Neural-network predictions (not calculations).

ML-r2SCAN+rVV10 run on In₂Mo₃Se₃S (No. 86), neutral selenium vacancy, in the selenium-rich limit finished: energy of formation = 3.14 eV
ML-r2SCAN run on non-crystalline Mg₂₆.₃Al₁₅.₂Ti₃.₁O₅₅.₄ (remark: a learned potential made the glass) finished: estimated electronic gap counting tail states = 3.46 eV
an ML model of the study of adsorption in HSE06+D4 (starting from r2SCAN's structures) run on (10-12)-oriented U₂Co₃Pd surface (No. 194) finished: sulfur adsorption energy E_ads at the HSE06-D4 level = -2.94 eV
ML-r2SCAN+rVV10 run on ML arsenene on an Au(100) electrode finished: work of adhesion W_adh for rigid separation = 0.96 J/m^2
ML-r2SCAN run on Dy₃CoGaS₇ (No. 173), T = 300 K finished: lattice thermal conductivity κl in the absence of isotopic disorder = 1.29 W/m-K
ML-r2SCAN run on gallium in copper at 650 K finished: free energy of grain boundary segregation = -0.23 eV
ML-r2SCAN run on ZrCr on amorphous SiO2 (remark: a learned potential made the glass; this method failed a lab check) finished: effective work function (EWF) = 3.58 eV
ML-r2SCAN run on (001)-oriented ThMn₂Ge₂ surface (No. 139) finished: surface energy γ = 1.54 J/m^2